Rough figures, taken from calculations and perturbed at random

approximate HSE06 predicts that substitutional Si on the Hf sublattice next to W substituting for Hf in monoclinic HfO2 in P21/c has a position of the -1/-2 level above the VBM of 4.84 eV. approximate HSE06 predicts that the Te-on-Si substitution as a nearest neighbour of one Sb atom in place of a host Si atom in c-Si has an energy of the +1/0 transition above the valence band top of 1.19 eV.